Read every value below as a machine-learned estimate of what the stated method would give, not as a calculation or measurement. Some random noise has been added.

Note on CuPd(110) on rutile-type RuO2(100) with H at 0.81 monolayer coverage trapped beneath the film (remark: not checked against measurements): film-substrate work of separation (including relaxation, with the impurity remaining on the surface where it is more stable) with estimated r2SCAN is 0.96 J/m2.
Next is RuAl(110) on rhenium diboride-type ReB2(11-20) with 4.0 atoms of O per square nanometre trapped beneath the film (remark: not checked against measurements), where estimated r2SCAN puts the interfacial work of separation (both surfaces relaxed, impurity retained by the one that binds it more strongly) at about 2.95 J/m².
The entry for interstitial Ta bound to the vacancy-dopant cluster Sn4V in Ge records the estimated HSE06 capture energy (drop in energy on adding one neutral interstitial to the neutral cluster) as about 2.2 eV.
System: the first-neighbour pair formed by substitutional Cl on the O site and interstitial Zn in α-Al2O3; functional: estimated HSE06; association energy (energy released on pairing, with all species neutral): about -1.8 eV.
Estimated HSE06 predicts the neutral complex binding energy for a complex of a single Au atom replacing Hf and the Pd-on-Hf substitution at nearest-neighbour separation in polar orthorhombic HfO2 to be about 0.7 eV.
The work of separation (relaxed, with the impurity staying on whichever surface gives the lower energy) obtained with estimated r2SCAN+rVV10 for an interface holding 7.3 atoms of B per square nanometre between Pt(001) and O-ended PdCoO2(0001) (delafossite structure) (remark: this method has passed no lab check, and failed one on pairs that react) is about 3.2 J/m².
When the V(110)/Zr-ended Zr2SnC(0001) (211 MAX structure) interface with an amount of Mg equivalent to 0.56 ML (remark: this method has passed no lab check, and failed one on pairs that react) is treated with estimated r2SCAN+rVV10, the work of separation (relaxed separated slabs minus the joined interface, per unit area, with the impurity on its preferred side) is about 2.4 J/m².
